Machine-learning estimates, not calculations

According to ML-r2SCAN+rVV10, F-43m InAs(100) on I-4 ZnGa2Te4(100) has an interfacial work of separation of 0.61 J/m^2.

According to ML-r2SCAN+rVV10, PbO(100) on Mg2PN3(100) has an interfacial work of separation of 0.56 J/m^2.

According to ML-r2SCAN+rVV10, RuB2(110) on Ni2In3(10-10) has an interfacial work of separation of 2.79 J/m^2.

According to ML-r2SCAN+rVV10, I4/m Ti5Te4(100) on R-3m CsICl2(10-11) (remark: this method failed a lab check: work of separation) has an interfacial work of separation of 1.65 J/m^2.

According to ML-r2SCAN+rVV10, P4/mmm MnGa(001) on P213 PtAl(100) has an interfacial work of separation of 3.18 J/m^2.

At the ML-r2SCAN+rVV10 level, PdAs2(110) on Ta6S(100) shows an interfacial work of separation of 2.84 J/m^2.

At the ML-r2SCAN+rVV10 level, Al(001) on TiB(101) (FeB structure) (remark: this method has passed no lab check, and failed one on pairs that react) shows an interfacial work of separation of 3.31 J/m^2.

According to ML-r2SCAN+rVV10, P-6m2 TaN(11-20) on Pnma Cr3C(001) has an interfacial work of separation of 5.23 J/m^2.

At the ML-r2SCAN+rVV10 level, Ti3Ge(110) on Os(10-10) shows an interfacial work of separation of 4.93 J/m^2.

At the ML-r2SCAN+rVV10 level, I41/amd WB(001) on F-43m AlSb(110) (remark: this method failed a lab check: work of separation) shows an interfacial work of separation of 1.64 J/m^2.

At the ML-r2SCAN+rVV10 level, the Ti(0001)–PtCoO2(01−12) (delafossite structure) interface (remark: this method has passed no lab check, and failed one on pairs that react) shows an interfacial work of separation of 5.17 J/m^2.

According to ML-r2SCAN+rVV10, P4/mbm YB4(001) on Fm-3m Cs2SnCl6(100) (remark: this method failed a lab check: work of separation) has an interfacial work of separation of 0.65 J/m^2.